{"compound": "amorphous HfZrYON (31.4 at.% Hf, 4.9 at.% Zr, 1.1 at.% Y, 39.4 at.% O and 23.2 at.% N)", "method": "ML-r2SCAN with HSE06's shift", "remark": "a learned potential made the glass; this method failed a lab check", "predicted Eg (Tauc) [eV]": 3.4}
{"compound": "amorphous WZrAlBaON (18 at.% W, 7.7 at.% Zr, 3.5 at.% Al, 2.9 at.% Ba, 48.9 at.% O and 19 at.% N)", "method": "ML-r2SCAN with HSE06's shift", "remark": "a learned potential made the glass; this method failed a lab check", "predicted Eg (Tauc) [eV]": 3.4}
{"compound": "amorphous Ge14Sb16Te70", "method": "ML-r2SCAN with HSE06's shift", "remark": "a learned potential made the glass; this method failed a lab check", "predicted Eg (Tauc) [eV]": 0.6}
{"compound": "amorphous Ti73Bi22Mo5 oxide", "method": "ML-r2SCAN with HSE06's shift", "remark": "a learned potential made the glass; this method failed a lab check", "predicted Eg (Tauc) [eV]": 3.7}